- interface of InₓGa₁₋ₓAs (x = 0.0625) with InAs₁₋ₓPₓ (x = 0.4375), (001) orientation, at the in-plane lattice constant of In₀.₃₇₅Al₀.₆₂₅As: ML-HSE06+SOC (remark: this method failed a lab check) electron barrier from the first layer into the second -0.16 eV
- interface of InₓGa₁₋ₓAs (x = 0.8125) with InₓAl₁₋ₓSb (x = 0.8125), (001) orientation, at the in-plane lattice constant of In₀.₃₇₅Al₀.₆₂₅Sb: ML-HSE06+SOC (remark: this method failed a lab check) electron barrier from the first layer into the second 0.98 eV
- InSb/In0.875Ga0.125As on GaSb(001): ML-HSE06+SOC (remark: this method failed a lab check) electron barrier from the first layer into the second -0.75 eV
- In0.1875Ga0.8125Sb/In0.125Ga0.875As0.125Sb0.875 on In0.875Al0.125As(001): ML-HSE06+SOC (remark: this method failed a lab check) electron barrier from the first layer into the second -0.12 eV
- ZnSe/InAs0.0625P0.9375 on GaP(001): ML-HSE06+SOC (remark: this method failed a lab check) electron barrier from the first layer into the second -0.46 eV
- interface of In₀.₆₈₇₅Ga₀.₃₁₂₅As₀.₈₁₂₅P₀.₁₈₇₅ with Zn₀.₈₁₂₅Mg₀.₁₈₇₅S₀.₄₃₇₅Se₀.₅₆₂₅, (001) orientation, at the in-plane lattice constant of In₀.₃₇₅Ga₀.₆₂₅As: ML-HSE06+SOC (remark: this method failed a lab check) electron barrier from the first layer into the second 0.69 eV
- interface of GaAs with Al₀.₁₂₅Ga₀.₈₇₅As₀.₃₇₅Sb₀.₆₂₅, (001) orientation, at the in-plane lattice constant of AlAs₀.₃₇₅Sb₀.₆₂₅: ML-HSE06+SOC (remark: this method failed a lab check) electron barrier from the first layer into the second 0.45 eV
- interface of ZnS₁₋ₓTeₓ (x = 0.9375) with AlAs₁₋ₓSbₓ (x = 0.75), (001) orientation, at the in-plane lattice constant of InP: ML-HSE06+SOC (remark: this method failed a lab check) electron barrier from the first layer into the second -0.35 eV
- interface of Hg₀.₂₅Zn₀.₇₅Se₀.₆₂₅Te₀.₃₇₅ with In₀.₀₆₂₅Al₀.₉₃₇₅As₀.₅₆₂₅Sb₀.₄₃₇₅, (001) orientation, at the in-plane lattice constant of GaSb: ML-HSE06+SOC (remark: this method failed a lab check) electron barrier from the first layer into the second 0.64 eV
- interface of In₀.₁₈₇₅Ga₀.₈₁₂₅As₀.₃₇₅P₀.₆₂₅ with In₀.₃₇₅Ga₀.₆₂₅As₀.₆₂₅P₀.₃₇₅, (001) orientation, at the in-plane lattice constant of In₀.₇₅Ga₀.₂₅P: ML-HSE06+SOC (remark: this method failed a lab check) electron barrier from the first layer into the second -0.24 eV
- Si0.5625Ge0.4375/Ge on Si0.75Ge0.25(001): ML-HSE06+SOC (remark: this method failed a lab check) electron barrier from the first layer into the second 0.24 eV
- interface of CdSe with HgₓCd₁₋ₓSe (x = 0.125), (001) orientation, at the in-plane lattice constant of InAs: ML-HSE06+SOC (remark: this method failed a lab check) electron barrier from the first layer into the second -0.17 eV
- interface of InₓGa₁₋ₓAs (x = 0.875) with InₓAl₁₋ₓP (x = 0.9375), (001) orientation, at the in-plane lattice constant of InP: ML-HSE06+SOC (remark: this method failed a lab check) electron barrier from the first layer into the second 0.54 eV
- In0.75Ga0.25As/Al0.125Ga0.875As0.5625Sb0.4375 on InP(001): ML-HSE06+SOC (remark: this method failed a lab check) electron barrier from the first layer into the second 0.64 eV
- InAs/In0.375Al0.5Ga0.125As0.5Sb0.5 on InP(001): ML-HSE06+SOC (remark: this method failed a lab check) electron barrier from the first layer into the second 1.00 eV
- interface of Si₀.₈₇₅Ge₀.₀₆₂₅Sn₀.₀₆₂₅ with Si₁₋ₓGeₓ (x = 0.9375), (001) orientation, at the in-plane lattice constant of Si₀.₇₅Ge₀.₂₅: ML-HSE06+SOC (remark: this method failed a lab check) electron barrier from the first layer into the second 0.36 eV